# Estimates from a network trained on simulations for known or invented materials

a-SiO₂/PO_x/a-HfO₂; ML-DFT-r2SCAN (remark: a learned potential made the glass; this method failed a lab check; the HfO2 is largely crystalline); threshold-voltage change (ΔVTH): -0.48 V
(103)-oriented Al₂FeGe surface (I4mm); ML-DFT-r2SCAN; workfunction: 4.3 eV
Lu2VIn3SnHg2S12 (P-1); ML-DFT-r2SCAN; electron effective mass m*: 3 m₀
CrCsP₂O₇ (Pnma); ML-DFT-HSE06; estimated E_gap: 4.9 eV
Ge₂₁H₁₆N₂O (Cc); ML-DFT-HSE06; estimated E_gap: 1.6 eV
Al₄IrEuGe₂ (P4/mmm); ML-DFT-r2SCAN; E_f: -0.7 eV atom⁻¹
Im-3m Mo(110) on P42/mnm Bi2MgO6(100); ML-r2SCAN+rVV10 (remark: this method failed a lab check); work of interfacial separation: 5.6 J m⁻²
FrAgAu2S2 (C2/m); ML-DFT-r2SCAN (remark: without LO-TO splitting); highest optical phonon frequency at Γ: 356 cm-1
As₂SO₆ in bilayer form; ML-r2SCAN+rVV10 (remark: this method failed a lab check); interlayer separation energy: 0.31 J m⁻²
TiS2 (P-3m1), Br on S's site; ML-r2SCAN+rVV10 with HSE06 band edges (remark: further charges may be stable); (+/0) level relative to the valence band maximum: 0.6 eV
(110)-oriented Ba₄P₂O surface (I4/mmm), from the bulk band edges; ML-r2SCAN+rVV10; valence band maximum below the vacuum level: 2.1 eV
RaZn(CO3)2 (P-1), O vacancy, in the growth that favours it most; ML-r2SCAN with HSE06 band edges (remark: further charges may be stable); formation energy (EF = Eg/2): 2.1 eV